Values estimated by a neural network (not first-principles results).

ML-PBEsol gives Hf2KN3 (space group #164) a predicted Eg of 1.72 eV.
ML-r2SCAN, without spin-orbit coupling, over all directions predicts that O9Si4Sr (space group #46) has an electron effective mass of 0.52 m_0.
ML-r2SCAN+rVV10 gives Ir(001) on LaPO4(001) (monazite structure) (remark: this method failed a lab check) a work of interfacial separation per unit area of 1.07 J m⁻².
ML-r²SCAN predicts that Cu24Mo4RhSe32Ti3 (space group #121) has a heat of formation of -0.46 eV atom⁻¹.
ML-r2SCAN+rVV10 gives a η′-Cu6Sn5(001)/pyroxene-type BiGaO3(001) junction (remark: this method failed a lab check) an interface separation energy of 0.87 J m⁻².
ML-r2SCAN+rVV10 predicts that GeRhS3 (space group #11) has a bulk modulus B of 48.9 GPa.
ML-r2SCAN+rVV10 predicts that amorphous Hf66Te19Ni15 oxide (remark: a learned potential made the glass) has a mass density (ρ) of 8.13 g/cm^3.
ML-r2SCAN+rVV10 gives La2PdS5 (space group #7) a bulk modulus B of 73 GPa.